Approximate values: calculated results with some random noise added.

Approximate r2SCAN meta-GGA predicts the E_form(vacancy) for vacancy-assisted diffusion of substitutional cobalt on rhodium sites in fcc Rh to be about 2.0 eV.
The approximate HSE06 hybrid DFT prediction for the energy of segregation to the interface from within In0.5Ga0.5As of the Al-for-Ga or Al-for-In substitution at the heterointerface of In0.5Ga0.5As on (001)-oriented InP (sheet concentration of 1.43×10¹⁴ atoms/cm²) is -0.19 eV.
Checked the approximate r2SCAN meta-GGA energy of the highest-lying transition state in which the impurity atom moves for vacancy-assisted diffusion of substitutional beryllium on zinc sites in wurtzite ZnO (2- charge state) and got about 1.37 eV.
The upper-bound estimate of the three-dimensional migration energy barrier for cobalt interstitial migration in monoclinic ZrO2 (3+ charge state, unpaired electrons: 2) (remark: If the spin changes on the way, to 4 unpaired electrons, the barrier in r2SCAN could be as low as 2.93 eV), according to approximate r2SCAN meta-GGA, is about 3.2 eV.
Result for the Si0.5Ge0.5-on-Si(110) heterojunction (remark: the alloy is an ordered stand-in), approximate r2SCAN meta-GGA level, valence band offset (Si0.5Ge0.5 relative to Si): 0.3 eV.
The value we adopt for the approximate r2SCAN meta-GGA energy change on moving the dopant from the main interface site to the P site in the sixth atomic layer on the InP side of the S-for-As or S-for-P substitution at the heterointerface of In0.5Ga0.5As on (001)-oriented InP (sheet concentration of 1.43×10¹⁴ atoms/cm²) is 0.04 eV.
